Machine-learning estimates for possibly hypothetical materials (not first-principles results)

I-42d CdSnP2(100) on Pnma SrSnO3(010) | ML-r²SCAN+rVV10 with HSE06 band edges | CBO (film − the substrate): -0.29 eV
Sr3Ga2Ni3Pt4 (#6) | ML-r2SCAN | product of resistivity and electron mean free path along the least favourable axis: 45.0 ×10⁻¹⁶ Ω m²
Ca2Al7GaTe14 (#71) | ML-HSE06 | predicted smallest direct band-gap energy Eg,dir: 1.46 eV
MgZnPtO4 (#74) | ML-r²SCAN and HSE06 | max. polar LO freq.: 702 cm⁻¹